These calculated values have been blurred a little, so none is exact

Crystal, Case, Method, Fixed-charge binding energy for Ca_Ga(0) + Si_Ga(+1) → Ca_Ga–Si_Ga(+1) [eV]
β-Ga2O3, one Ca atom in place of a host Ga atom adjacent to one Si atom in place of a host Ga atom, approximate HSE06, 0.16